Estimated by a model fitted to DFT

compound & symmetry & case & theory & remark & E(+5/+3) - E$_{VBM}$ [eV] \\
\hline
monoclinic HfO2 & P21/c & Si on O's site next to interstitial Na & ML-estimated HSE06 & shallow levels aren't counted & 2.47 \\